Provenance: each value below was estimated by a machine-learned model emulating the named method, and none was calculated or measured. Some random noise has been added.

Surrogate r2SCAN+rVV10 | the Cr(110)/Fe2P-type Pd2Si(11-21) junction incorporating 11.3 atoms of S per square nanometre (remark: this method has passed no lab check, and failed one on pairs that react) | separation energy per unit area (after relaxation, impurity kept on the side that minimizes the energy) | about 0.8 J/m2
The surrogate HSE06 data give the neutral complex binding energy for the nearest-neighbour pair of one F atom adsorbed on the sheet and one F atom in place of a host Mo atom in monolayer MoTe2 as about 1.8 eV.
In surrogate HSE06, the binding energy (cost of moving the two defects far apart, all species neutral) associated with the first-neighbour pair formed by one S atom in place of a host O atom and substitutional P on the Ge site in quartz-type GeO2 is about -0.6 eV.
For a system consisting of substitutional Se placed at the Pb-on-Si(001) interface (remark: an idealized interface), the surrogate r2SCAN solute segregation energy (energy with the dopant at its preferred interface site less that with it in the semiconductor) is about -2.32 eV.
